Formula; Space group; Functional; m_e* [mₑ]
Ca3Mg3Ti4O14 (calcium magnesium titanium oxide); Imma; ML-DFT (r2SCAN); 1.31
C13H9N3O6S2; P-1; ML-r²SCAN+rVV10; 7.3
MnZrO4 (manganese zirconium oxide); P2/c; ML-r²SCAN+U; 2.32
Ba3NiVSbO9; P-3m1; ML-r²SCAN+U; 4.6
CuPdSe2O8; C2/m; ML-DFT (r2SCAN); 3.2
Rb2RuH4 (rubidium ruthenium hydride); I4/mmm; ML-r²SCAN+rVV10; 0.79
CuPaLi5Ge2O10; P-1; ML-DFT (r2SCAN); 22.6
C18H24Na2O8Te2; P-1; ML-r²SCAN+rVV10; 5.1
SnCdBa3GeO7; P-1; ML-DFT (r2SCAN); 0.82
Sn2VBr6 (tin vanadium bromide); P2_1/c; ML-r²SCAN+U+rVV10; 0.92
Eu6Li2Ge3B8O28; Pbcn; ML-DFT (r2SCAN); 25.2
La2GeBr2; P-3m1; ML-r²SCAN+rVV10; 0.38